Surrogate-model predictions

According to ML-r2SCAN+U+rVV10, triclinic TbICl2 (space group P-1) has a hole mass of 1.84 m_e. At the ML-r2SCAN+rVV10 level, monoclinic Sr2Li3InH8N6 (space group C2/c) shows a hole mass of 3.15 m_e. According to ML-DFT-r2SCAN, rhombohedral Mg2NF (space group R-3m) has a hole mass of 2.04 m_e. At the ML-DFT-r2SCAN level, cubic Sr2YSbO6 (space group Fm-3m) shows a hole mass of 2.09 m_e. According to ML-DFT-r2SCAN, triclinic YLu3Hf2O10 (space group P1) has a hole mass of 4.0 m_e. According to ML-r2SCAN+rVV10, Tl2MgSb(SH)S3 (space group P-1) has a hole mass of 1.01 m_e. At the ML-DFT-r2SCAN level, Sc2GaSn2AsO9 (space group R-3m) shows a hole mass of 1.98 m_e. According to ML-r2SCAN+U, Mn5W(PO4)6 (space group P1) has a hole mass of 7.5 m_e.